Estimates for ideal, clean interfaces

| compound | functional | remark | result |
|---|---|---|---|
| Pd(001) on NaF(001) (rock salt structure) | estimated r2SCAN+rVV10 | this method failed a lab check: a work of adhesion's change between two substrates | ideal work of separation (W_sep) 0.5 J/m2 |
| P4/mbm Nb3Si2(100) on Fm-3m Pd(100) | estimated r2SCAN+rVV10 | - | separation work 4.8 J/m2 |
| TaN(10-10) [P-6m2]/TaRu(101) interface | estimated r2SCAN+rVV10 | - | separation work 3.3 J/m2 |
| Co2Si(001)/BaNiO3(10-10) interface | estimated r2SCAN+rVV10 | this method failed a lab check: work of separation | separation work 0.9 J/m2 |
| ScRh3(100)/Ru(10-11) interface | estimated r2SCAN+rVV10 | - | separation work 5.2 J/m2 |
| P63/mmc CuS(0001) on P-6m2 MoP(10-10) | estimated r2SCAN+rVV10 | - | separation work 1.6 J/m2 |
| Na(110) deposited on MoN-terminated δ-MoN-structured MoN(11−20) | estimated r2SCAN+rVV10 | this method has passed no lab check, and failed one on pairs that react | ideal work of separation (W_sep) 1.2 J/m2 |
| Ho(0001)/ScGe(001) interface | estimated r2SCAN+rVV10 | - | separation work 2.4 J/m2 |
| ZnCN2(100)/Cs2O(10-14) interface | estimated r2SCAN+rVV10 | - | separation work 0.9 J/m2 |
| Pd(100)/SrZn2P2(10-11) interface | estimated r2SCAN+rVV10 | this method failed a lab check: work of separation | separation work 2.2 J/m2 |
| Ti3AlN(110)/LiAlSi(110) interface | estimated r2SCAN+rVV10 | this method failed a lab check: work of separation | separation work 2.9 J/m2 |
| KLuS2(10-14)/RbTmS2(10-14) interface | estimated r2SCAN+rVV10 | - | separation work 1.1 J/m2 |
| HfGe2(001)/Ti2O(10-10) interface | estimated r2SCAN+rVV10 | - | separation work 3.8 J/m2 |
| HfH2(101)/HfSi2(001) interface | estimated r2SCAN+rVV10 | - | separation work 2.4 J/m2 |
| Cu2ZnSnS4(001)/Ba3SiO5(110) interface | estimated r2SCAN+rVV10 | - | separation work 1.5 J/m2 |
| I41/amd YSi2(101) on Fm-3m GdSb(100) | estimated r2SCAN+rVV10 | - | separation work 1.4 J/m2 |
| I41/amd CaCrO4(101) on R-3c ZnCO3(10-14) | estimated r2SCAN+rVV10 | - | separation work 0.7 J/m2 |
| V(110)/KTbS2(10-14) interface | estimated r2SCAN+rVV10 | this method failed a lab check: work of separation | separation work 2.1 J/m2 |
| YGe(001)/K3OI(100) interface | estimated r2SCAN+rVV10 | this method failed a lab check: work of separation | separation work 1.7 J/m2 |
| Pt2Si3(0001)/Si(110) interface | estimated r2SCAN+rVV10 | this method failed a lab check: work of separation | separation work 2.5 J/m2 |
| TiGa3(101)/Zr5Te4(110) interface | estimated r2SCAN+rVV10 | - | separation work 1.3 J/m2 |
| Cr2AlC(10-10)/FeCo(110) interface | estimated r2SCAN+rVV10 | - | separation work 3.1 J/m2 |
| LiTl(110)/Pt2Si(101) interface | estimated r2SCAN+rVV10 | - | separation work 2.2 J/m2 |
| Pm-3m FeNi3(100) on P63mc GaN(10-10) | estimated r2SCAN+rVV10 | this method failed a lab check: work of separation | separation work 2.7 J/m2 |